A machine-learned model estimated all of the following values to approximate the stated functional; they are not calculations or measurements. Some random noise has been added.

For the pair binding energy (energy of the isolated neutral defects minus that of the neutral pair) for the nearest-neighbour pair of one F atom in place of a host Te atom and C on the Te sublattice in zinc-blende ZnTe, the ML-predicted HSE06 value is about 1.7 eV.
The ML-predicted HSE06 value of the binding energy for a single S atom replacing N adjacent to interstitial Nb in Si3N4 (remark: all defects neutral) is about 0.2 eV.
With exchange and correlation described by ML-predicted HSE06, the neutral-state binding energy for H on the As sublattice and a single Re atom replacing B on neighbouring sites in BAs (F-43m) is 3.09 eV.
Using ML-predicted HSE06, we find that the neutral binding energy (referenced to the two isolated neutral defects, positive if pairing is favoured) for a defect pair in WS2 (P63/mmc) with Te substituting for S next to the vanadium-on-W substitution is about 0.35 eV.
With ML-predicted HSE06, the neutral binding energy (referenced to the two isolated neutral defects, positive if pairing is favoured) for a single Mn atom replacing Hf and Te at a site normally held by O side by side in HfZrO4 is 3.40 eV.
For tetragonal SrTiO3 containing the Mg_Sr substitutional defect and the H interstitial as nearest neighbours, ML-predicted HSE06 gives the binding energy (separated minus paired, all defects neutral) as about 1.6 eV.
For zinc-blende ZnS with Co on the Zn sublattice sitting right next to the Ca_Zn substitutional defect, the pair dissociation energy (energy needed to split the neutral pair into isolated neutral defects) at the ML-predicted HSE06 level of theory is about 0.6 eV.
Note that the ML-predicted HSE06 binding energy for an extra Ag atom between lattice sites and Au substituting for Ti in adjacent positions in the tetragonal SrTiO3 lattice (remark: all defects neutral) is 2.4 eV.
ML-predicted HSE06 | the nearest-neighbour pair of an interstitial Nb atom and Ca substituting for Ga in In0.5Ga0.5As, with In and Ga in alternate (001) planes (the real alloy is mostly random) | neutral binding energy (referenced to the two isolated neutral defects, positive if pairing is favoured) | 1.78 eV
Result for CdTe containing interstitial S and Br substituting for Te as nearest neighbours (remark: all defects neutral), ML-predicted HSE06 level, pairwise binding energy: about 1.3 eV.
For an empty Al lattice site and one Ta atom in an interstitial position side by side in AlAs (F-43m) (remark: all defects neutral), the defect-defect binding energy expected from ML-predicted HSE06 is about 4.6 eV.
